Machine-learning estimates for possibly hypothetical materials.

At the ML-r2SCAN meta-GGA level, Ce24Y8Mg3V9 [Amm2] shows a predicted band gap of 0.0 eV.
According to ML-HSE06 hybrid DFT, Ni2ZrB2 [#129] has a predicted band gap of 0.0 eV.
At the ML-r2SCAN+rVV10 level, bilayer Hf5Ga2Te4 (remark: this method failed a lab check) shows a work of separation of 0.39 J/m².
According to ML-r2SCAN with hybrid band edges, the interface between a-Ti0.6Ca0.4O1.6 and Ge7Sn (remark: a learned potential made the glass; this method failed a lab check) has an electron barrier of 2.3 eV.